Estimates, from a fitted model

# ML-estimated melting point T_m [K]
NdPtSb, 1900
F3As, 300
Ho26Ru8As9, 1600
LiRb3AlCl7, 730
Gd2H, 1300
In2AgBiSe5, 1000
LaSb2In, 1300
LaFeBi3Se7, 1200